Surrogate-model predictions

1. cubic niobium-tin (111) on top of trigonal CaCd2P2 (0001): ML-r2SCAN+rVV10 (remark: this method failed a lab check: work of separation) work of separation per unit area 2.6 J m⁻²
2. P6/mmm SrPd5(10-10) on P-3c1 Mg4Nb2O9(0001): ML-r2SCAN+rVV10 (remark: this method failed a lab check: work of separation) work of separation per unit area 1.14 J m⁻²